Estimates from a network trained on simulations for real and hypothetical materials:

Calculations on hexagonal CoOs3 (space group P6_3/mmc, hexagonal) with ML-DFT-r2SCAN yield a resistivity at 300 K of 18.9 μΩ cm.
Calculations on rhombohedral Y2Zr5Sc2N9 (space group R-3, rhombohedral) with ML-DFT-PBEsol yield a bulk modulus of 233 GPa.
Calculations on monoclinic Cs14Nb7AlSeBr43(010) surface (space group Cm, monoclinic) (from the bulk band edges) with ML-r²SCAN+rVV10 yield an ionization potential of 4.75 eV.
With ML-DFT-r2SCAN, we obtain for tetragonal YGe2S (space group P4/nmm, tetragonal) a bulk modulus of 82 GPa.
With ML-DFT-HSE06, we obtain for monoclinic Y4Mg6Tl2Bi2Ir2O23 (space group P2_1, monoclinic) an energy of formation of -2.11 eV per atom.
Calculations on Mg2Pt9Ag (space group P4/mmm) with ML-DFT-r2SCAN yield a plasma frequency of 5.37 eV.
Calculations on the interface between VCoSi and CdS(0001) with ML-DFT-r2SCAN yield an interface energy of 1.26 J/m².
Calculations on a dilute Ir solute in Ga (space group Fm-3m) with ML-DFT-r2SCAN yield a heat of solution from its element of -0.90 eV.